At the ML-r²SCAN+rVV10 level, the (100) face of monoclinic Ca6Sb2Te3 [C2/m] shows a valence band maximum below the vacuum level of 3.87 eV. At the ML-r²SCAN level, MnPdAuZn [I-4m2] shows an intraband plasma frequency of 5.42 eV. According to ML-r²SCAN+rVV10, orthorhombic Cu2AgP2 [Cmcm] has an estimated bandgap of 0.00 eV. According to ML-r²SCAN, BAs (001) contacted by Ni2B has a specific interface energy γi of 1.39 J m⁻². According to ML-r²SCAN with hybrid band edges, the amorphous Al0.8Ti0.2O1.6/single-layer MoSe2 interface (remark: a learned potential made the glass; this method failed a lab check) has a CBO (Al0.8Ti0.2O1.6 relative to MoSe2) of 1.20 eV. At the ML-r²SCAN+rVV10 level, a cubic CdS (110)/Sc2Se3 (001) stack (remark: this method failed a lab check) shows a work of separation (WoS) of 0.94 J m⁻². At the ML-r²SCAN level, Zr3Ti3V4Zn2N12 [P4/n] shows a G of 153 GPa. At the ML-r²SCAN+rVV10 level, triclinic Ti2Fe2Se3S3 [P1] shows a ΔHf of -1.02 eV atom⁻¹.